Surrogate-model predictions for possibly hypothetical materials (not simulated directly):

Within ML-r²SCAN and HSE06, La15YO24 [C2] is found to have an ε(0) of 17.0.
Within ML-r²SCAN+U and HSE06, ScMnF₅ [C2/c, #15] is found to have an ε(0) of 9.8.
Within ML-r²SCAN+U+rVV10 and HSE06, In₃(SO₄)₂(OH)₅·2H₂O [P1, #1] is found to have an ε(0) of 7.0.
Al₆Sr₄O₁₂S [I4̄3m, #217] was studied in ML-r²SCAN, where its ε(0) equals 8.7.
CaLi₃Sr₂As₃ [Pm, #6] was studied in ML-r²SCAN and r²SCAN+rVV10, where its ε(0) equals 15.5.
Within ML-r²SCAN, PdTlLiF₆ [P4₂nm, #102] is found to have an ε(0) of 7.4.
Within ML-r²SCAN, Sr3GeO5 [Amm2] is found to have an ε(0) of 14.4.
Within ML-r²SCAN, Mg3Ti2O7 [Pnma] is found to have an ε(0) of 39.1.
Nb₂Ni₂O₇ [P2₁/c, #14] was studied in ML-r²SCAN+U and HSE06, where its ε(0) equals 16.2.
Within ML-r²SCAN+rVV10, Hf3OS5 [R3m] is found to have an ε(0) of 20.2.
TaNiGaSrO₆ [Pc, #7] was studied in ML-r²SCAN+U and HSE06, where its ε(0) equals 18.4.
Within ML-HSE, Li₃₂Ge₄S₃O₂₁ [P6₃cm, #185] is found to have an ε(0) of 7.6.
FeBaGe₂F₈ [P1̄, #2] was studied in ML-r²SCAN+U and HSE06, where its ε(0) equals 12.2.
Within ML-r²SCANh, InHfTaO6 [P-31c] is found to have an ε(0) of 22.9.
MgBe2ZnSe4 [P1] was studied in ML-r²SCAN and r²SCAN+rVV10, where its ε(0) equals 8.0.
Within ML-r²SCAN and HSE06, In₆Np₃C₂₂Cl₉F₂₃ [C222₁, #20] is found to have an ε(0) of 8.2.
Ca₂Ge₃HN₇ [R3̄m, #166] was studied in ML-r²SCANh, where its ε(0) equals 11.6.
C2H12F6Nb2O6S2U2 [P-1] was studied in ML-r²SCAN+rVV10 and HSE06, where its ε(0) equals 8.0.
Within ML-r²SCAN and HSE06, Cu₂Eu₂O₅ [Pna2₁, #33] is found to have an ε(0) of 13.2.
Within ML-r²SCAN, Zn₂Sr₂AsP₂ [C2/m, #12] is found to have an ε(0) of 17.5.
CrTiO3 [R-3] was studied in ML-r²SCAN+U and HSE06, where its ε(0) equals 16.0.
Zn2GaTaN4 [Pmn21] was studied in ML-r²SCAN, where its ε(0) equals 11.6.
Cr₂BiAgO₈ [P3̄m1, #164] was studied in ML-r²SCAN, where its ε(0) equals 18.6.
spinel Fe₂TiO₄ [Fd3̄m, #227] was studied in ML-r²SCAN+U and HSE06, where its ε(0) equals 13.5.
InAl₆ScO₁₂ [P222₁, #17] was studied in ML-r²SCAN, where its ε(0) equals 11.3.
Sn₂Ca₆NCl [C2, #5] was studied in ML-r²SCAN and r²SCAN+rVV10, where its ε(0) equals 24.5.
TiHfMg₂N₄ [P2/m, #10] was studied in ML-r²SCAN, where its ε(0) equals 111.
CaSrSi [F4̄3m, #216] was studied in ML-r²SCAN, where its ε(0) equals 17.0.
InCu₂LaO₅ [P2₁/m, #11] was studied in ML-r²SCAN+U and HSE06, where its ε(0) equals 15.9.
Hf₈Ba₈Se₂₁S₃ [Pnma, #62] was studied in ML-r²SCAN, where its ε(0) equals 29.9.
Within ML-r²SCAN+rVV10, Na₂RbI₅ [Cmmm, #65] is found to have an ε(0) of 12.9.
Within ML-HSEsol, PbKBr₃ [Cmcm, #63] is found to have an ε(0) of 16.0.